Estimates, from a fitted model

LiAlF4: ML-estimated elastic constant C13 = 63 gigapascals